Formula  Symmetry  Method  Free-carrier plasma frequency [eV]
GaPdRhNi  I4̄m2  ML-DFT (r2SCAN)  4.73
Zn₄Au₃Cu  R3̄m  ML-DFT (r2SCAN)  8.80
Y₇Ba₂  P6̄2m  ML-DFT (r2SCAN)  1.47
Cr2NiSnW3  Pm-3n  ML-DFT (r2SCAN)  2.57
Y₃Ge  Cmcm  ML-DFT (r2SCAN)  1.65
Al₈Nb₄LaCa  I4/mmm  ML-DFT (r2SCAN)  3.24
Mg₃AuSc₂  Pmm2  ML-DFT (r2SCAN)  3.93
Ir₂AgCu₃TiY  Fm3̄m  ML-DFT (r2SCAN)  3.83